1. Bi2Zn9Sc6Sr2 [R-3m, rhombohedral], (11-23) facet: ML-r²SCAN work function 3.3 eV